# Neural-network predictions for known or invented materials (not calculations)

formula & theory & remark & result \\
\hline
LaScO$_3$/PbHf$_x$Ge$_{1-x}$O$_3$ (x = 0.5) heterojunction, (001) orientation, at the in-plane lattice constant of KTa$_{0.75}$Nb$_{0.25}$O$_3$ & an ML model of a dielectric-dependent hybrid + SOC & this method failed a lab check & E$_c$(second layer) - E$_c$(first layer) -2.35 eV \\
monolayer WS2 on Cr(110) & ML-r²SCAN+rVV10 with HSE06 band edges & this method failed a lab check & n-type SBH 0.83 eV \\